Surrogate-model predictions

1. polar orthorhombic HfO₂, diffusion of interstitial vanadium, neutral charge state: surrogate HSE06 migration barrier 2.3 eV
2. Si-I, nearest-neighbor pair of interstitial Co and substitutional Co on the Si sublattice: ML-predicted HSE06 (remark: shallow levels aren't counted) position of the +1/0 level above the VBM 0.29 eV
3. 4H-SiC, single Cr interstitial immediately neighbouring B substituting for C: ML-estimated HSE06 (remark: shallow levels aren't counted) +2/+1 ionization level above the VBM 0.26 eV
4. α-Al2O3, nearest-neighbor pair of a H_i interstitial and Si replacing an O atom: estimated HSE06 (remark: shallow levels aren't counted) ε(+3/+1) − E_V 2.6 eV
5. β-Ga2O3, Na-on-Ga substitution immediately neighbouring one P atom in place of a host O atom: ML-HSE06 stabilization energy of the pair in Na_Ga(-2) + P_O(+3) → Na_Ga–P_O(+1) 3.06 eV
6. wurtzite GaN, Ti replacing a Ga atom paired with an extra, interstitial C atom: estimated HSE06 binding energy (attraction positive) for Ti_Ga(0) + C_i(-1) → Ti_Ga–C_i(-1) 1.48 eV
7. Hf0.5Zr0.5O2 in hafnia's polar orthorhombic form, with Hf and Zr in alternate (001) planes, Re on Zr's site next to interstitial O: ML-HSE06 (remark: shallow levels aren't counted) transition level above valence band (+1/0) 2.88 eV